Machine-learning estimates.

Formula; Space group; Case; Functional; Remark; Result
Ca2Al2O5; Ima2; Tb on Ca's site, in the growth that favours it most; ML-r²SCAN with HSE06 band edges; further charges may be stable; midgap formation energy -0.68 eV
BaYAgSe3; Cmcm; Ba on Y's site, in the growth that favours it most; ML-r²SCAN+rVV10 with HSE06 band edges; further charges may be stable; midgap formation energy 0.58 eV
NaErO2; No. 15; hydrogen at an interstitial site (H_i), under the most favorable growth conditions for the defect; ML-r²SCAN with HSE06 band edges; further charges may be stable; midgap formation energy 1.30 eV
ScAlO3; Pnma; interstitial H; an ML model of the study of a defect (r²SCAN+rVV10, against HSE06's band edges); further charges may be stable; defect formation energy E_f (E_F at midgap, most favorable chemical potentials) 2.08 eV
Li3Zn4NbSe4S4; No. 81; sulfur monovacancy (V_S), under the most favorable growth conditions for the defect; ML-r²SCAN+rVV10 with HSE06 band edges; further charges may be stable; midgap formation energy 2.44 eV
LiPb3SiSe4Br3; No. 173; arsenic replacing selenium (As_Se); an ML model of the study of a defect (r²SCAN, against HSE06's band edges, with one trapped carrier's self-interaction removed); further charges may be stable; defect formation energy E_f (E_F at midgap, most favorable chemical potentials) 0.70 eV
NaCu2PSe4; I-42m; Cu on Na's site, in the growth that favours it most; ML-r²SCAN with HSE06 band edges; further charges may be stable; midgap formation energy 0.21 eV
LaBi3Se6; No. 11; fluorine at an interstitial site (F_i), under the most favorable growth conditions for the defect; ML-r²SCAN+rVV10 with HSE06 band edges; further charges may be stable; midgap formation energy 0.91 eV